Estimated by a model fitted to DFT

compound; theory; remark; work of interfacial separation [J/m2]
cubic LaS (100)/orthorhombic PbCl₂ (100); ML-r²SCAN+rVV10; this method failed a lab check: work of separation; 0.82
fcc Pb (111)/trigonal PtSe₂ (0001); ML-r²SCAN+rVV10; -; 0.62